formula  symmetry  case  theory  remark  result
a-Ge33Sb20Se15Si22Te10  -  -  ML-HSE  a learned potential made the glass  estimated bandgap without tail states 1.4 eV
Ge(110) on a BaSiF6(11-20) substrate  -  -  ML-r2SCAN+rVV10  this method failed a lab check  W_sep 0.3 J/m2
ZnSb2  #98  (110) face, from the bulk band edges  ML-r2SCAN+rVV10  -  ionization potential (IP) 4.7 eV
Ca0.5Pb0.5HfO3/SrZr0.75Hf0.25O3 interface, coherently strained to (001)-oriented BaHf0.25Sn0.75O3  -  -  an ML model of a dielectric-dependent hybrid + SOC  this method failed a lab check  barrier height for electrons going from the first layer to the second layer 0.1 eV
solid solution of iodine in tantalum at a temperature of 500 K  -  -  ML-r²SCAN  -  Gibbs free energy of grain boundary segregation -1.3 eV
ordered Mg0.125Zn0.875Se  #216  Al dopant on a Mg site (Al_Mg)  ML-HSE  further charges may be stable  charge-state transition level (1+/0) referenced to the VBM 2.5 eV
PtAl2 on β-Ga2O3(-201)  -  -  ML-r²SCAN  -  interface energy -2.4 J/m2
KLiZnTe2Se3  #14  -  ML-r2SCAN+rVV10  -  hole effective mass 0.9 m0
Zr8ScCu3BC4  #63  -  ML-r²SCAN  -  average linear thermal expansion coefficient at 300 K 8 ppm/°C
YZr2Ru  #71  -  ML-r²SCAN  -  estimated band gap 0.0 eV
CoCl2 in bilayer form  -  -  ML-r2SCAN+rVV10  this method failed a lab check  work of separation W_sep 0.21 J/m2
K8LaGa7Ru2Au16  #147  -  ML-GGA-PBEsol  -  formation energy from the elements -0.3 eV atom⁻¹
MgAl2Se4(0001) on a NdScO3(100) substrate  -  -  ML-r2SCAN+rVV10  this method failed a lab check  W_sep 0.3 J/m2
K0.5Ag0.5NbO3/Ba0.5Sr0.5TiO3 interface, coherently strained to (001)-oriented BaSnO3  -  -  an ML model of a dielectric-dependent hybrid + SOC  this method failed a lab check  barrier height for holes going from the first layer to the second layer 0.1 eV
Zr4Pd4Sn3Sb  #215  -  ML-r²SCAN  -  incompressibility 126 GPa
ScW2Re2C4  #164  (01-11) face  ML-r²SCAN  -  E_surf 2.9 J/m2
MnNiAg16  #65  -  ML-r²SCAN  -  plasma frequency 6.1 eV
I41/amd Sn(101) on Pnma YScO3(100)  -  -  ML-r2SCAN+rVV10  this method failed a lab check  W_sep 0.8 J/m2
a-Zn0.6Mg0.4O  -  -  ML-r2SCAN+rVV10  a learned potential made the glass  Young's modulus E 99 GPa
a-Yb0.7Ga0.3O1.5/GaN gate stack  -  -  ML-r2SCAN with hybrid band edges  a learned potential made the glass; this method failed a lab check  conduction band discontinuity (insulator relative to the semiconductor) 1.3 eV
BiCuW2O8  #2  N dopant on an O site (N_O)  ML-DD-RSH-CAM  further charges may be stable  charge-state transition level (0/1-) referenced to the VBM 1.5 eV
TaMnSb  I4/mmm  -  ML-r²SCAN  -  plasma frequency 2.9 eV
hexagonal CdSe(10-10)/SrBi2Ta2O9(100) junction  -  -  ML-r2SCAN+rVV10 with HSE06 band edges  -  barrier height for holes going from the film to the substrate 2.0 eV
Na2Sr6YAg2O10  #12  (001) face  ML-r2SCAN+rVV10  -  E_surf 0.8 J/m2